Approximate values: calculated results with some random noise added.

The approximate r2SCAN+rVV10 functional places the rigid work of separation for the monolayer h-BN/1T-TaSe<sub>2</sub> interface at 0.58 J/m2.
The value we adopt for the approximate r2SCAN+rVV10 rigid work of separation of the monolayer BiOCl/Mo(110) interface (remark: the sheet didn't stay whole) is 2.18 J/m2.
Result for a crystalline RhW/a-HfO<sub>2</sub> gate stack, with 7 O/nm² at the interface (remark: a learned potential made the glass), approximate DFT-r2SCAN level, unrelaxed work of adhesion: about 2.0 J/m2.
Q: What is the approximate r2SCAN+rVV10 rigid work of separation for the monolayer WS<sub>2</sub>/Ru(10-11) interface? A: about 1.5 J/m2.
With the approximate DFT-r2SCAN functional, the unrelaxed work of adhesion for a crystalline Mo/a-Al<sub>2</sub>O<sub>3</sub> gate stack, with 2 O/nm² at the interface (remark: a learned potential made the glass) works out to 1.47 J/m2.
The unrelaxed work of adhesion that approximate DFT-r2SCAN assigns to a crystalline CdW/a-HfO<sub>2</sub> gate stack, with 7 O/nm² at the interface (remark: a learned potential made the glass) is 2.2 J/m2.
In the approximate DFT-r2SCAN description of a crystalline Hf<sub>3</sub>TaN<sub>4</sub>/a-Al<sub>2</sub>O<sub>3</sub> gate stack, with 2 O/nm² at the interface (remark: a learned potential made the glass), the unrelaxed work of adhesion is about 3.38 J/m2.
Density functional theory with approximate r2SCAN+rVV10 puts the rigid work of separation for the monolayer HfS<sub>2</sub>/Mo(111) interface at about 2.11 J/m2.
Method: approximate r2SCAN+rVV10; property: rigid work of separation; structure: the monolayer α-In<sub>2</sub>Se<sub>3</sub> (tetrahedral In down)/ZrC(100) interface; value: about 0.62 J/m2.
Approximate DFT-r2SCAN unrelaxed work of adhesion for Al3Ir on amorphous HfO2 (remark: a learned potential made the glass): 2.35 J/m2.
We report the approximate DFT-r2SCAN unrelaxed work of adhesion for largely disordered Ba3Ru on amorphous Al2O3 with 4.5 O/nm² between them (remark: a learned potential made the glass) as about 2.29 J/m2.
Modelling the monolayer MoS<sub>2</sub>/W(100) interface (remark: the sheet didn't stay whole) with approximate r2SCAN+rVV10, one finds that the rigid work of separation is 2.54 J/m2.
